Surrogate-model predictions

{"compound": "SnO", "space_group": "P4/nmm", "system": "interstitially diffusing Si [0], tetragonal", "method": "ML-estimated r2SCAN", "migration enthalpy [eV]": 0.81}
{"compound": "GeO2", "system": "mobile interstitial Mn, q = +1, α-quartz", "method": "surrogate r2SCAN", "rate-limiting migration barrier [eV]": 0.38}